Machine-learning estimates for real and hypothetical materials (not first-principles results):

| crystal | symmetry | system | functional | remark | result |
|---|---|---|---|---|---|
| Y3SiC2(10-10) surface | P63/mmc | - | ML-DFT (LDA) | - | work function Φ 3.0 eV |
| C:H glass (31 at.% C and 69 at.% H, mass density 1.715 g cm⁻³) | - | - | ML-r2SCAN+rVV10 | a learned potential made the glass | formation energy -0.3 eV per atom |
| FeGa2As3 | Cc | neutral vacant Fe site, Fe-rich | ML-r2SCAN+rVV10 | - | defect formation enthalpy ΔHf 1.6 eV |
| barium (Ba) | R-3m | dilute Sb impurity | ML-r2SCAN+rVV10 | - | enthalpy of solution from the pure element -2.2 eV |